Task: estimate the ML-r2SCAN result for Co4PdIr3 (P4/mmm).
Answer: density of states at the Fermi energy 0.85 per eV per atom

Task: estimate the ML-r2SCAN result for Sc3CaSn (P2_1/m).
Answer: density of states at the Fermi energy 0.561 per eV per atom

Task: estimate the ML-r2SCAN result for Er6Ta3Ni29B7 (P-62m).
Answer: density of states at the Fermi energy 0.419 per eV per atom

Task: estimate the ML-r2SCAN result for Y2Sc8Zn2CoNi (P-1).
Answer: density of states at the Fermi energy 0.77 per eV per atom

Q: What does ML-r2SCAN give for Ti10CrSb5 (I422)?
A: The density of states at the Fermi energy is 0.79 per eV per atom.

Task: estimate the ML-r2SCAN result for Cr3TaC2 (R-3m).
Answer: density of states at the Fermi energy 0.593 per eV per atom

Task: estimate the ML-r2SCAN result for La6In3Si9Te4Au8 (P-4m2).
Answer: density of states at the Fermi energy 0.254 per eV per atom

Q: What does ML-r2SCAN give for VNi6Zn5 (Cmmm)?
A: The density of states at the Fermi energy is 0.454 per eV per atom.